These calculated values have been blurred a little, so none is exact

monoclinic HfO2, Ca in place of one Hf atom paired with Lu in place of one Hf atom
functional: approximate HSE06
remark: the host may rearrange around Ca_Hf–Lu_Hf(0); the host may rearrange around Ca_Hf(0)
defect-pair binding energy for Ca_Hf(0) + Lu_Hf(0) → Ca_Hf–Lu_Hf(0): 0.74 eV

alpha-quartz SiO2, nearest-neighbour configuration of one Hf atom in place of a host Si atom and one B atom in place of a host Si atom
functional: approximate HSE06
binding energy, neutral complex from neutral partners: 0.53 eV

monoclinic ZrO2, nearest-neighbour configuration of a single Cl atom replacing O and Nb occupying one Zr site
functional: approximate HSE06
binding energy for Cl_O(+1) + Nb_Zr(-1) → Cl_O–Nb_Zr(0): 1.05 eV

wurtzite GaN in P63mc, B on Ga's site next to interstitial H
functional: approximate HSE06
binding energy (positive if they attract) (between neutral defects): 1.53 eV

wurtzite AlN in P63mc, B_Al-Sc_Al complex
functional: approximate HSE06
binding energy of the pair in charge state 0: 0.17 eV

4H-SiC, B_Si substitution next to an extra, interstitial H atom
functional: approximate HSE06
pair binding energy (B_Si(-1) + H_i(0) → B_Si–H_i(-1)): 1.34 eV